Surrogate-model predictions

Compound; Functional; Remark; Work of separation [J/m²]
cubic SnTe(100) on top of anti-Ruddlesden-Popper Ca₄P₂O(001); surrogate r2SCAN+rVV10; -; 1
marcasite-type NiSb₂(110) on top of trigonal CaZn₂As₂(101̄1); surrogate r2SCAN+rVV10; this method failed a lab check: work of separation; 0.9
fcc Pd(111) on top of rhombohedral RbLaS₂(0001); surrogate r2SCAN+rVV10; this method failed a lab check: work of separation; 0.3
rhombohedral NaHoS₂(101̄4) on top of cubic Li₂Te(111); surrogate r2SCAN+rVV10; -; 0.6
cubic Cu₃Au(100) on top of hcp Lu(101̄0); surrogate r2SCAN+rVV10; -; 3.4
WC-type ZrTe(112̄0) on top of β′-NbRu(111); surrogate r2SCAN+rVV10; -; 3.2
cubic YB₆(110) on top of monoclinic HgCdO₂(111̄); surrogate r2SCAN+rVV10; this method failed a lab check: work of separation; 2.2
hexagonal Pt₂Si₃(0001) on top of cubic Ir(100); surrogate r2SCAN+rVV10; -; 4.6
I-42d MgGeAs2(110) on P-3m1 CaMg2Sb2(0001); surrogate r2SCAN+rVV10; -; 0.7
orthorhombic ZrSi(010) on top of α-CdP₂(100); surrogate r2SCAN+rVV10; this method failed a lab check: work of separation; 1.1
Im-3m Li(110) on Fd-3m LaRu2(110); surrogate r2SCAN+rVV10; -; 1.9
P4/mmm TiAl(101) on P63/mmc MoSe2(0001); surrogate r2SCAN+rVV10; this method failed a lab check: work of separation; 1
Tl(0001)/ruthenium diboride-type RuB₂(210) interface; surrogate r2SCAN+rVV10; this method has passed no lab check, and failed one on pairs that react; 1.6
β′-NbRu(110) on top of hexagonal CdSe(101̄0); surrogate r2SCAN+rVV10; this method failed a lab check: work of separation; 1.9
cubic LaH₂(111) on top of hexagonal Co(0001); surrogate r2SCAN+rVV10; -; 2.4
orthorhombic YSi(001) on top of cubic ScS(100); surrogate r2SCAN+rVV10; -; 1